{"formula": "a-Nb₁₁Ge₁₂Se₇₇ (at.%)", "xc": "ML-r2SCAN+rVV10", "remark": "a learned potential made the glass", "Young's modulus of elasticity [GPa]": 16}
{"formula": "Sr2Mg2Sb2Te6S", "sg": "P63", "xc": "ML-r2SCAN+rVV10", "effective mass (holes) [m_e]": 0.7}
{"formula": "NiTcAsO₇", "sg": "No. 147", "xc": "ML-r2SCAN+U", "remark": "without LO-TO splitting", "highest optical phonon frequency at Γ [cm⁻¹]": 952}
{"formula": "In in the Ag matrix (T = 800 K)", "xc": "ML-r2SCAN", "free energy of solute segregation to grain boundaries [eV]": -0.1}
{"formula": "Sb₂AsSe₂ (001) surface", "sg": "No. 38", "xc": "ML-r2SCAN+rVV10", "vacuum work function [eV]": 4.5}
{"formula": "amorphous Si61Sr32La7 oxide", "xc": "ML-r2SCAN", "remark": "a learned potential made the glass", "estimated bandgap with tail states [eV]": 4.4}
{"formula": "La-Pd-Al compound La₂PdAl₃", "sg": "No. 194", "case": "neutral missing La atom, La-rich", "xc": "ML-r2SCAN", "ΔE_f [eV]": 1.9}
{"formula": "lithium calcium zinc arsenide (LiCa₂Zn₂As₃)", "sg": "No. 194", "xc": "ML-r2SCAN", "r2SCAN high-frequency relative permittivity": 10}
{"formula": "crystalline Au₃Ti/zirconia interface", "xc": "ML-r2SCAN", "remark": "a learned potential made the glass", "ideal work of separation with unrelaxed surfaces [J m⁻²]": 2.3}
{"formula": "a-Ir₇₃Zr₁₉Fe₃H₅ (at.%)", "xc": "ML-r2SCAN", "remark": "a learned potential made the glass", "density [g/cm3]": 14.8}
{"formula": "lutetium nickel oxide (Lu₅Ni₃O₁₂)", "sg": "No. 7", "xc": "ML-r2SCAN+U", "modulus of elasticity in shear [GPa]": 82}
{"formula": "La-Ni-Ga compound LaNiGa₃", "sg": "No. 65", "xc": "ML-r2SCAN", "ΔE_f [eV/atom]": -0.6}
{"formula": "barium magnesium fluoride (Ba₆Mg₁₁F₃₄)", "sg": "No. 2", "case": "temperature: 300", "xc": "ML-r2SCAN", "r2SCAN-BTE orientationally averaged lattice thermal conductivity at 300 K in the isotopically pure limit [W/m·K]": 1.7}
{"formula": "AlₓGa₁₋ₓN (x = 0.75)–InₓGa₁₋ₓN (x = 0.25) heterointerface (substrate: GaN(10−10))", "xc": "ML-HSE06 with spin–orbit coupling", "remark": "this method failed a lab check", "band offset VBM(Al₀.₇₅Ga₀.₂₅N) − VBM(In₀.₂₅Ga₀.₇₅N) [eV]": -0.6}
{"formula": "La-Sc-In compound LaSc₅In₆", "sg": "No. 71", "case": "neutral missing Sc atom, Sc-rich", "xc": "ML-r2SCAN", "ΔE_f [eV]": 1.0}
{"formula": "Cs3RhF6", "sg": "C2/m", "xc": "ML-r2SCAN+U and HSE06", "static dielectric constant ε_0": 6.5}
{"formula": "LiBe₂B₅O₁₀", "sg": "No. 11", "xc": "ML-r2SCAN", "electron effective mass [m_e]": 0.7}
{"formula": "copper chromium tin sulfide (CuCrSnS₃)", "sg": "No. 62", "xc": "ML-r2SCAN+rVV10", "remark": "without LO-TO splitting", "highest optical phonon frequency at Γ [cm⁻¹]": 365}
{"formula": "aluminum arsenide (110) on a cubic lanthanum oxide (110) substrate", "xc": "ML-r2SCAN+rVV10", "remark": "this method failed a lab check", "interface separation energy [J m⁻²]": 1.8}
{"formula": "copper aluminum oxide (CuAlO₂)", "sg": "No. 194", "xc": "ML-r2SCAN, quasi-harmonic to first order", "r2SCAN-calculated average linear thermal expansivity at T = 300 K [ppm/°C]": 6}
{"formula": "Nd4S3Br6", "sg": "C2/c", "xc": "ML-r2SCAN", "remark": "4f levels left out", "estimated VBM–CBM gap [eV]": 3.3}
{"formula": "Mn₂SiO₄ (10-11) surface", "sg": "No. 160", "xc": "ML-r2SCAN", "VBM depth below vacuum [eV]": 4.2}
{"formula": "Mg-Ga-Al compound Mg₈GaAl₂", "sg": "No. 221", "xc": "ML-r2SCAN", "plasma energy ħω_p [eV]": 6.0}
{"formula": "barium zinc arsenide (BaZnAs)", "sg": "No. 194", "case": "Ba vacancy migration, path: the easiest", "xc": "ML-r2SCAN+rVV10 on a learned potential's paths", "migration energy barrier [eV]": 1.3}